Compound  Symmetry  Case  Functional  Remark  Result
AsBiSb2  P4mm  -  ML-DFT-r2SCAN  without LO-TO splitting  highest zone-center phonon 174 cm-1
Al3InSb4  P-43m  point defect Al_In, under the most favorable growth conditions for the defect  ML-r2SCAN+rVV10 with HSE06 band edges  further charges may be stable  formation energy with Fermi level in mid gap -0.06 eV
Cu3MgSi2  C2/m  -  ML-DFT-r2SCAN  -  predicted band gap 0.00 eV
C2/c Nb2O5(100) on Fm-3m Mg2Si(111)  -  -  ML-r2SCAN+rVV10 with HSE06 band edges  -  valence offset (film less substrate) -3.97 eV
AlCuMg2Se4  I-4  point defect Li_Cu, under the most favorable growth conditions for the defect  ML-r2SCAN+rVV10 with HSE06 band edges  further charges may be stable  formation energy with Fermi level in mid gap 0.04 eV
Ir2Se  Amm2  -  ML-DFT-r2SCAN  -  formation energy 0.05 eV/atom
Ag18RuN6C5O18  P3  -  ML-DFT-r2SCAN  -  bulk modulus 55 GPa
BaHf2O5  C2/m  Mn on Hf's site  ML-DFT-HSE06  further charges may be stable  transition level above valence band (0/-1) 1.37 eV